ML estimates for materials that may not exist (not calculations):

* GaAs/Al0.5Ga0.5As0.5625Sb0.4375 on InAs(110): ML-HSE06+SOC (remark: this method failed a lab check) electron barrier from the first layer into the second 0.80 eV
* GaSb/Ga0.875Al0.125Sb heterojunction on a (001) InP substrate: ML-HSE06+SOC (remark: this method failed a lab check) electron barrier from the first layer into the second 0.00 eV
* Al0.1875In0.8125As/Ga0.625Al0.375As heterojunction on a (110) InP substrate: ML-HSE06+SOC (remark: this method failed a lab check) electron barrier from the first layer into the second 0.22 eV
* In0.125Ga0.875As0.8125Sb0.1875/Al0.625In0.375As heterojunction on a (001) In0.3125Ga0.6875P substrate: ML-HSE06+SOC (remark: this method failed a lab check) electron barrier from the first layer into the second 0.16 eV
* Al0.125Ga0.875As/In0.5625Al0.4375P on GaAs(001): ML-HSE06+SOC (remark: this method failed a lab check) electron barrier from the first layer into the second 0.12 eV
* In0.3125Ga0.6875As0.5625Sb0.4375/In0.4375Al0.0625Ga0.5As0.875Sb0.125 heterojunction on a (001) AlSb substrate: ML-HSE06+SOC (remark: this method failed a lab check) electron barrier from the first layer into the second -0.14 eV
* CdTe0.8125S0.1875/GaSb0.75As0.25 heterojunction on a (001) Hg0.5625Mg0.4375S substrate: ML-HSE06+SOC (remark: this method failed a lab check) electron barrier from the first layer into the second 0.30 eV
* AlSb/In0.0625Ga0.9375As0.125Sb0.875 heterojunction on a (001) InAs substrate: ML-HSE06+SOC (remark: this method failed a lab check) electron barrier from the first layer into the second -0.58 eV